Machine-learning estimates, not calculations

{"compound": "cubic PdCu3(110)/cubic Mo3Ge(100) junction", "method": "ML-estimated r2SCAN+rVV10", "work of separation [J/m²]": 4.13}
{"compound": "rhombohedral CuAlO2(01-12)/tetragonal Tb2O2Te(101) junction", "method": "ML-estimated r2SCAN+rVV10", "work of separation [J/m²]": 0.97}